Estimated by a model fitted to DFT

GeO2, interstitially diffusing N in charge state +1, α-quartz; estimated HSE06; migration energy: 1.6 eV
TiC, W_C bound to a nearest-neighbour C vacancy, rock-salt; surrogate r2SCAN; diffusion barrier: 4.32 eV
ZrO2, +1 state of Ti_int, monoclinic; ML-predicted r2SCAN; migration barrier: 2.72 eV
WS2, interstitial Ge atoms in the 0 charge state, bulk 2H; surrogate HSE06; hopping barrier for long-range diffusion: 1.05 eV
Si (Fd-3m), Cr_i^+3, diamond-cubic; estimated r2SCAN; kinetic barrier to long-range diffusion: 1.21 eV
ZnTe (F-43m), Re_i [0], zinc-blende; ML-HSE06; migration barrier: 1.18 eV
Sc2O3 (Ia-3), vanadium migration by the interstitial mechanism, bixbyite, charge +1; ML-r2SCAN; migration barrier: 1.94 eV
SiC (P63mc), Mg_Si-V_Si pair carrying total charge -4, 4H; ML-HSE06; diffusion barrier: 3.54 eV
litharge-type SnO, Zr in interstitial configuration [+2]; ML-r2SCAN; migration barrier: 1.08 eV
LaAlO3 (R-3c), interstitial Mo atoms [+6], rhombohedral; estimated r2SCAN; migration barrier: 3.54 eV
ZnS (F-43m), Co migration by the interstitial mechanism, zinc-blende, charge +2; ML-predicted HSE06; migration barrier: 0.58 eV
C (Fd-3m), Ti migration by the interstitial mechanism, diamond-cubic, charge +2; estimated HSE06; hopping barrier for long-range diffusion: 2.27 eV
ZnO (P63mc), Ni_int [0], wurtzite; ML-estimated r2SCAN; migration enthalpy: 0.76 eV
ZrSiO4 (I41/amd), bismuth migration by the interstitial mechanism, zircon-type, charge -1; estimated r2SCAN; energy barrier for diffusion (excluding formation): 0.48 eV
Ga2O3, +1 state of the interstitial W atom, β-phase; surrogate r2SCAN; migration barrier: 1.08 eV
GaAs, diffusing Ge interstitials [+4], zinc-blende; surrogate r2SCAN; kinetic barrier to long-range diffusion: 1.61 eV